Output of a DFT surrogate for real and hypothetical materials

crystal	symmetry	case	method	remark	(+/0) CTL above the VBM [eV]
CoGaO3	R-3	F on O's site	ML-r²SCAN with HSE06 band edges	further charges may be stable	2.82